According to ML-r2SCAN + spin-orbit coupling, K$_{3}$FTe in Pm-3m has a spin splitting ΔE$_{VB}$ of 0.00 meV.
At the ML-r²SCAN level, Ag2ZnO4 in R3m shows a maximum phonon gap width Δω$_{max}$ of 44 cm^-1.
According to ML-r²SCAN, Gd3In5S12 in P21/m has a splitting between the lowest and second-lowest conduction bands of 0.05 eV.
According to ML-r2SCAN+rVV10, MnSr$_{2}$Te$_{3}$ in Pnma has a net magnetic moment μ of 0.000 Bohr magnetons per atom.